These calculated values have been blurred a little, so none is exact

## CuAu-I ordered In0.5Ga0.5As, complex of a Sn-for-In substitution and a missing In atom, ordered alloy
approximate HSE results
remark: Sn_In–v_In can rearrange into a lower defect; at or just beyond a band edge in HSE06
charge-state transition level (1+/0) referenced to the VBM: -0.41 eV

## cubic scandium oxide in No. 206, complex of a Si-for-Sc substitution and a Zr-for-Sc substitution
approximate HSE results
Eb (Si_Sc^{1+} + Zr_Sc^{1+} ⇌ (Si_Sc–Zr_Sc)^{2+}, positive means attraction): -0.46 eV

## HfZrO4 in Pc, Si on Hf's site next to a vacancy of Hf, an ordered alloy
approximate HSE results
remark: the host may rearrange around Si_Hf–v_Hf(0); v_Hf(0) can rearrange into a lower defect; the host may rearrange around v_Hf(0); v_Hf can rearrange into a lower defect
Eb (Si_Hf^{0} + v_Hf^{0} ⇌ (Si_Hf–v_Hf)^{0}, positive means attraction): 1.38 eV

## β-Si3N4 in P63/m, B on Si's site next to interstitial H
approximate HSE results
Eb (B_Si^{1-} + H_i^{1-} ⇌ (B_Si–H_i)^{2-}, positive means attraction): -0.53 eV

## hexagonal lanthanum oxide, complex of a missing La atom and the H interstitial
approximate HSE results
remark: the host may rearrange around v_La–H_i(0); the host may rearrange around v_La(0)
Eb (neutral defects, positive means attraction): 4.96 eV

## zinc-blende InP in F-43m, N on P's site next to a vacancy of In
approximate HSE results
remark: N_P–v_In(+1) can rearrange into a lower defect; the host may rearrange around N_P–v_In(+1); N_P–v_In can rearrange into a lower defect
charge-state transition level (1+/2−) referenced to the VBM: 0.98 eV

## germanium (Ge), complex of Al at a substitutional site and Sn at a substitutional site
approximate HSE results
Eb (EF at the CBM, positive means attraction): -0.51 eV

## α-quartz silica in No. 154, complex of a C-for-Si substitution and the F interstitial
approximate HSE results
remark: C_Si–F_i(+1) can rearrange into a lower defect; C_Si–F_i(0) can rearrange into a lower defect; C_Si–F_i can rearrange into a lower defect
charge-state transition level (1+/0) referenced to the VBM: 1.82 eV

## rutile GeO2 in P42/mnm, As on Ge's site next to As on Ge's site
approximate HSE results
remark: at or just beyond a band edge in HSE06
charge-state transition level (0/2−) under the CBM: -0.45 eV

## β-gallium oxide, complex of an In-for-Ga substitution and a N-for-O substitution
approximate HSE results
donor ionization energy (1+/0): 3.15 eV

## cubic yttrium oxide in No. 206, complex of a Hf-for-Y substitution and a Hf-for-Y substitution
approximate HSE results
remark: at or just beyond a band edge in HSE06
charge-state transition level (1−/2−) referenced to the VBM: 5.68 eV

## zirconia (ZrO2) in No. 14, interstitial H diffusion, monoclinic, q=-1
approximate r²SCAN results
ΔEm for migration in the (1 0 0) plane: 1.68 eV

## gallium nitride (GaN), complex of a Mn-for-Ga substitution and a missing Ga atom
approximate HSE results
Eb (neutral defects, positive means attraction): 0.46 eV

## tetragonal SrTiO3 in I4/mcm, Fe on Ti's site next to a vacancy of O
approximate HSE results
remark: sensitive to the host's soft mode; the perfect host can distort, which the reference lacks
charge-state transition level (1+/0) referenced to the VBM: 3.04 eV

## molybdenite (molybdenum disulfide) in No. 194, complex of a F-for-S substitution and an O-for-S substitution
approximate HSE results
acceptor ionization energy (0/1−): 1.21 eV

## rutile SnO2 in P42/mnm, F on O's site next to a vacancy of O
approximate HSE results
Eb (F_O^{1+} + v_O^{2+} ⇌ (F_O–v_O)^{3+}, positive means attraction): -0.79 eV

## hafnon (hafnium silicate), complex of an Al-for-Si substitution and a P-for-Si substitution
approximate HSE results
remark: Al_Si–P_Si(-4) has rearranged away from the named sites; some electrons of Al_Si–P_Si(-4) may be the host's own; some electrons of P_Si(-3) may be the host's own
Eb (Al_Si^{1-} + P_Si^{3-} ⇌ (Al_Si–P_Si)^{4-}, positive means attraction): -0.91 eV

## hafnium oxide (HfO2) in No. 14, vacancy-assisted diffusion of substitutional Si on Hf sites, monoclinic, q=-4
approximate HSE results
barrier to migration in the [1 -1 -1] direction: 5.08 eV

## rhombohedral lanthanum aluminate, complex of a Si-for-Al substitution and a missing La atom
approximate HSE results
remark: the host may rearrange around Si_Al–v_La(+2); a lower state of Si_Al–v_La(+2) may be missing
Eb (Si_Al^{1+} + v_La^{1+} ⇌ (Si_Al–v_La)^{2+}, positive means attraction): 0.34 eV

## wurtzite beryllium oxide in No. 186, complex of a Li-for-Be substitution and a missing Be atom
approximate HSE results
remark: Li_Be–v_Be(+2) can rearrange into a lower defect; the host may rearrange around Li_Be–v_Be(+2); Li_Be–v_Be(+1) can rearrange into a lower defect; Li_Be–v_Be can rearrange into a lower defect
charge-state transition level (2+/1+) referenced to the VBM: 0.6 eV

## α-alumina in No. 167, oxygen divacancy
approximate HSE results
charge-state transition level (1+/0) referenced to the VBM: 3.86 eV

## wurtzite AlN in P63mc, Be on Al's site next to a vacancy of Al
approximate HSE results
remark: Be_Al–v_Al can rearrange into a lower defect; v_Al can rearrange into a lower defect
Eb (Be_Al^{1-} + v_Al^{1-} ⇌ (Be_Al–v_Al)^{2-}, positive means attraction): -0.19 eV

## zinc-blende GaP in F-43m, Te on P's site next to interstitial H
approximate HSE results
Eb (Te_P^{1+} + H_i^{1-} ⇌ (Te_P–H_i)^{0}, positive means attraction): 0.96 eV

## silicon (Si), vacancy-assisted diffusion of substitutional S on Si sites, q=0
approximate r²SCAN results
remark: By r2SCAN's final energies the form with 2 unpaired electrons is 0.03 eV lower, but its own barrier failed a test; By HSE06's final energies the form with 2 unpaired electrons is 0.12 eV lower, but its own barrier failed a test
migration barrier in all three dimensions: 2.37 eV